# Output of a DFT surrogate for known or invented materials (not calculations)

Within ML-r2SCAN shifted to the HSE06 gap, SrEr2Se4 (Pnma) is found to have a long-wavelength birefringence of 0.052. Within ML-r2SCAN+U shifted to the HSE06 gap, Cs2Y(SeO4)F3 (P21/c) is found to have a long-wavelength birefringence of 0.0246. KCu3S2 (P-3m1) was studied in ML-r2SCAN+rVV10 shifted to the HSE06 gap, where its long-wavelength birefringence equals 0.37. K2Bi2(SO3)3F2 (Cm) was studied in ML-r2SCAN shifted to the HSE06 gap, where its long-wavelength birefringence equals 0.075. Within ML-r2SCAN+U shifted to the HSE06 gap, CaMgCo2F8 (Cmmm) is found to have a long-wavelength birefringence of 0.030. Within ML-r2SCAN shifted to the HSE06 gap, Rb2CaBe2AsH5 (P4/nmm) is found to have a long-wavelength birefringence of 0.067. Within ML-r2SCAN shifted to the HSE06 gap, Li5NpN4 (Immm) is found to have a long-wavelength birefringence of 0.43. Ca3GaFeO6 (R-3c) was studied in ML-r2SCAN+U shifted to the HSE06 gap, where its long-wavelength birefringence equals 0.093.